Estimates only: a machine-learned model predicted what each named method would give, and no value below is a calculation or measurement. Some random noise has been added.

The short answer is that the ML-HSE06 binding energy (positive if they attract) (between neutral defects) for the zirconium-arsenic pair (Zr_Ga–As_N) in GaN is 0.1 eV.
ML-r2SCAN predicts the work of separation (relaxed separated slabs minus the joined interface, per unit area, with the impurity on its preferred side) for the Ta(110)/C54-type TiSi₂(010) interface after the addition of O impurities at 1.0e15 cm⁻² (remark: not checked against measurements) to be about 1.2 J m-2.
For Se on Si's site next to interstitial S in zinc-blende SiGe (F-43m, an ordered alloy), the ML-HSE06 binding energy of the complex for neutral pair from neutral constituents (isolated defects minus complex) is 0.99 eV.
The ML-HSE06 value of the binding energy of the complex (neutral pair from neutral constituents, > 0 is attractive) for a nearest-neighbor Ru_Ge–W_Ge pair in germanium is about 1.14 eV.
Using ML-HSE06, we find that the cluster binding energy (isolated neutral vacancy and dopants minus the neutral cluster) for a dopant-vacancy complex of composition As2V in silicon (Si) is 3.6 eV.
We report the ML-r2SCAN interfacial work of separation for Ag(111) on C-terminated WC(0001) with 0.57 ML of C where the two meet (remark: not checked against measurements) as 0.3 J m-2.
The short answer is that the ML-r2SCAN segregation energy per dopant atom for an interstitial Mo atom at the boundary between SiGe(001) and a film of Ni₃Si (Cu3Au type) (remark: an idealized interface) is about -2.2 eV.
For La(111) deposited over 3.8 S atoms per square nanometre on B-terminated ZrB₂(0001) (remark: this method has passed no lab check, and failed one on pairs that react), the work of adhesion (energy per area to part the interface into relaxed surfaces, leaving the impurity where the energy is lower) expected from ML-r²SCAN+rVV10 is about 4.3 J m-2.
The ML-HSE06 prediction for the Eb for neutral defects (> 0 is attractive) of a defect pair of Br replacing C and interstitial Pd (Br_C–Pdᵢ) in zincblende carborundum is about 1.5 eV.
For palladium on the germanium site adjacent to selenium on the germanium site (Pd(Ge)–Se(Ge)) in zincblende Si0.5Ge0.5 (ordered mixed crystal), the E_bind (> 0 is attractive) for neutral pair from neutral constituents expected from ML-HSE06 is 1.44 eV.
Our ML-r²SCAN+rVV10 estimate of the relaxed film-substrate work of separation for the Sb(0001)-on-GaN(112̄0) interface carrying S at 7.9 atoms per nm² (remark: this method failed its lab check) is 0.44 J m-2.
The ML-HSE06 value of the E_b for neutral defects (positive if bound) for the Sc–Bi complex (Sc_Ge–Bi_Ge) in zinc-blende Si0.5Ge0.5 (ordered alloy) is 1.15 eV.
Property: E_bind for neutral defects (isolated defects minus complex); system: the fluorine-scandium pair (F_{O}–Scᵢ) in tetragonal strontium titanate (I4/mcm); ML-HSE06 value: -0.23 eV.
